These calculated values have been blurred a little, so none is exact

approximate r2SCAN run on ZnS, interstitial Pt atom carrying total charge 0, zinc-blende finished: migration enthalpy (in all three dimensions) = 1.04 eV
approximate HSE06 run on bulk hexagonal BN, interstitial Ag atom with charge 0, unpaired electrons: 1 finished: migration enthalpy (within the (0 0 1) plane) = 0.07 eV
approximate HSE06 run on zinc-blende ZnTe, Fe on interstitial sites in charge state 0, unpaired electrons: 2 (remark: The search reached its limit of time before it had tried every likely hop, so a lower path is likelier than usual; By HSE06's final energies the form with 4 unpaired electrons is 0.06 eV lower, but its own barrier failed a test) finished: rate-limiting migration barrier (in all three dimensions) = 0.71 eV
approximate HSE06 run on TiO2 (space group I41/amd), migration of interstitial B, anatase, charge +3 finished: rate-limiting migration barrier (in all three dimensions) = 1.1 eV
approximate HSE06 run on GaAs, Zn_int in the 0 charge state, zinc-blende finished: migration barrier (in all three dimensions) = 1.12 eV
approximate r2SCAN run on CaF2 (space group Fm-3m), +3 state of the interstitial As atom, fluorite-type (remark: 3 of the search's elastic bands or relaxations gave no result, which could hide a lower path; r2SCAN's barrier changed by -0.37 eV from the smaller supercell to the larger, so it may not be converged in the cell's size; The lowest form's or the saddle's largest moves, in the smaller cell and then in HSE06, add up to over 0.8 Å, so HSE06's value is less sure) finished: migration barrier (in all three dimensions) = 3.16 eV
approximate r2SCAN run on SrTiO3, S(i) with charge 0, tetragonal finished: rate-limiting migration barrier (in all three dimensions) = 0.81 eV
approximate HSE06 run on SiC (space group P63mc), vacancy-mediated sulfur diffusion, 4H, on Si's site, paired with a vacancy of Si, charge +1, unpaired electrons: 1 finished: migration energy (within the (0 0 1) plane) = 6.02 eV
approximate r2SCAN run on GaP (space group F-43m), N interstitial [0], zinc-blende, unpaired electrons: 1 finished: diffusion barrier (in all three dimensions) = 1.69 eV
approximate r2SCAN run on SnO (space group P4/nmm), K_int with charge +1, tetragonal finished: activation energy for migration (within the (0 0 1) plane) = 0.29 eV
approximate r2SCAN run on Mo (space group Im-3m), He interstitial, bcc finished: migration energy (in all three dimensions) = 0.14 eV
approximate r2SCAN run on HfZrO4 (space group Pc), Na migration by the interstitial mechanism, ordered ferroelectric, charge +1 finished: energy barrier for diffusion (excluding formation) (along [1 0 0]) = 2.11 eV
approximate r2SCAN run on WC-type TaN, W_Ta with a neighbouring V_Ta finished: migration enthalpy (along [0 0 1]) = 3.86 eV
approximate HSE06 run on CdTe (space group F-43m), interstitially diffusing Sb in charge state +3, zinc-blende finished: kinetic barrier to long-range diffusion (in all three dimensions) = 0.17 eV
approximate r2SCAN run on InGaZnO4 (space group P2/m), N interstitial in the -1 charge state, ordered crystalline finished: energy barrier for diffusion (excluding formation) (along [0 1 0]) = 0.86 eV
approximate r2SCAN run on silicon, Ta_i(+1), unpaired electrons: 2 finished: migration barrier (in all three dimensions) = 2.6 eV
approximate r2SCAN run on InP (space group F-43m), -3 state of Ga_In with a neighbouring V_In, zinc-blende finished: activation energy for migration (in all three dimensions) = 2.51 eV
approximate r2SCAN run on YOF (space group R-3m), mobile interstitial Ni in the +2 charge state, rhombohedral, unpaired electrons: 2 (remark: In r2SCAN the search met a form with two or more host atoms on other elements' sites, 2.5 eV under the path's top) finished: diffusion barrier (within the (0 0 1) plane) = 3.06 eV
approximate HSE06 run on HfSiO4 (space group I41/amd), P_int [+5], zircon-type (remark: r2SCAN's barrier changed by -0.31 eV from the smaller supercell to the larger, so it may not be converged in the cell's size; In r2SCAN a form with the displaced host atom further from the guest, or the host further rearranged, lies up to 0.6 eV below the lowest compact form) finished: hopping barrier for long-range diffusion (along [0 0 1]) = 1.39 eV
approximate HSE06 run on Ga2O3, interstitial Zn atoms with charge +2, β-phase finished: rate-limiting migration barrier (along [0 1 0]) = 0.93 eV
approximate r2SCAN run on In2O3 (space group Ia-3), F_O–V_O complex in the +3 charge state, bixbyite (remark: The guest and the vacancy have formal charges of one sign, so they may repel, and be kept together only by the definition) finished: kinetic barrier to long-range diffusion (in all three dimensions) = 0.94 eV
approximate HSE06 run on Ge (space group Fd-3m), N migration by the interstitial mechanism, diamond-cubic, charge -1 (remark: At the lowest form or the saddle a carrier is only weakly bound, and spreads over much of the supercell) finished: migration energy (in all three dimensions) = 0.64 eV
approximate r2SCAN run on fcc Au, Sn_Au with a neighbouring V_Au finished: migration energy (in all three dimensions) = 0.5 eV
approximate HSE06 run on garnet Y3Al5O12, +4 state of diffusing Ge interstitials (remark: r2SCAN's barrier changed by -0.59 eV from the smaller supercell to the larger, so it may not be converged in the cell's size; In r2SCAN a form with the displaced host atom further from the guest, or the host further rearranged, lies up to 0.6 eV below the lowest compact form) finished: long-range migration barrier (in all three dimensions) = 1.18 eV
approximate r2SCAN run on C54 TiSi2, Mo(Ti) diffusing via V(Ti) (remark: In r2SCAN the search met a form with two or more host atoms on other elements' sites, 1.2 eV under the path's top) finished: activation energy for migration (in all three dimensions) = 4.39 eV
approximate r2SCAN run on YF3, H interstitial with charge +1, orthorhombic finished: migration enthalpy (within the (0 1 0) plane) = 0.29 eV